These calculated values have been blurred a little, so none is exact

Formula  Case  Theory  Migration barrier in the (1 0 0) plane [eV]
monoclinic hafnium dioxide  Fe_i diffusion, net charge 0, unpaired electrons: 2  approximate r2SCAN  2.42